Estimated by a model fitted to DFT

Cr(110) on a Si-ended La2SiO5(010) substrate by ML-r2SCAN+rVV10 (remark: this method failed a lab check: a work of adhesion's change between two substrates) => work of separation 1.16 J/m²
YGe(001) [Cmcm]/Ti2GaN(0001) [P6_3/mmc] interface by ML-r2SCAN+rVV10 => work of separation 2.92 J/m²
P21/m TaS3(10-2) on Immm Li2PdO2(011) by ML-r2SCAN+rVV10 (remark: this method failed a lab check: work of separation) => work of separation 0.29 J/m²
Im-3m Mo(110) on P42/mnm MgH2(101) by ML-r2SCAN+rVV10 (remark: this method failed a lab check: work of separation) => work of separation 2.4 J/m²
Os(0001) on a LaScO3(001) substrate by ML-r2SCAN+rVV10 (remark: this method failed a lab check: a work of adhesion's change between two substrates) => work of separation 1.65 J/m²
Nb(110) [Im-3m]/NdGa2(0001) [P6/mmm] interface by ML-r2SCAN+rVV10 => work of separation 3.26 J/m²
Fm-3m LiI(111) on I222 Ag2BaSnSe4(010) by ML-r2SCAN+rVV10 => work of separation 0.5 J/m²
ThO2(110) [Fm-3m]/CaI2(0001) [P-3m1] interface by ML-r2SCAN+rVV10 => work of separation 0.35 J/m²
TaNi3(100) [Pmmn]/Fe2B(101) [I4/mcm] interface by ML-r2SCAN+rVV10 => work of separation 4.35 J/m²
PtIn2(111) [Fm-3m]/Ca2AsI(0001) [R-3m] interface by ML-r2SCAN+rVV10 (remark: this method failed a lab check: work of separation) => work of separation 0.31 J/m²
RuAl(100) [Pm-3m]/ZrCoBi(100) [F-43m] interface by ML-r2SCAN+rVV10 (remark: this method failed a lab check: work of separation) => work of separation 3.9 J/m²
AlInN2(010) [Pmc2_1] [wurtzite (10-10)]/SiC(110) [F-43m] interface by ML-r2SCAN+rVV10 => work of separation 2.41 J/m²
P63/mmc VP(10-10) on Fd-3m MgCu2(100) by ML-r2SCAN+rVV10 => work of separation 2.24 J/m²
YGe3(021) [Cmcm]/Ir(111) [Fm-3m] interface by ML-r2SCAN+rVV10 => work of separation 3.56 J/m²
RuB2(110) [Pmmn]/La2Si2O7(011) [P2_1/c] interface by ML-r2SCAN+rVV10 (remark: this method failed a lab check: work of separation) => work of separation 0.96 J/m²
Mo2C(010) [Pbcn]/NbGa3(101) [I4/mmm] interface by ML-r2SCAN+rVV10 => work of separation 4.07 J/m²
Pt2B(10-10) [P6_3/mmc]/Os(10-10) [P6_3/mmc] interface by ML-r2SCAN+rVV10 => work of separation 4.42 J/m²
Cu(100) [Fm-3m]/Ti2Se(100) [Pnnm] interface by ML-r2SCAN+rVV10 => work of separation 2.97 J/m²
I41/amd YSi2(101) on I-42m Cu2HgGeS4(110) by ML-r2SCAN+rVV10 (remark: this method failed a lab check: work of separation) => work of separation 1.88 J/m²
Ni2B(101) [I4/mcm]/LiF(100) [Fm-3m] interface by ML-r2SCAN+rVV10 (remark: this method failed a lab check: work of separation) => work of separation 0.49 J/m²
GeTe(11-20) [R3m]/SnF3(110) [Fm-3m] interface by ML-r2SCAN+rVV10 => work of separation 0.39 J/m²
ZrNi3(0001) [P6_3/mmc]/Li2S(111) [Fm-3m] interface by ML-r2SCAN+rVV10 (remark: this method failed a lab check: work of separation) => work of separation 0.89 J/m²
ThIr5(11-21) [P6/mmm]/Ti3O(0001) [P-31c] interface by ML-r2SCAN+rVV10 => work of separation 5.7 J/m²
Au(111) on a PdSi(011) substrate by ML-r2SCAN+rVV10 (remark: this method has passed no lab check, and failed one on pairs that react) => work of separation 2.41 J/m²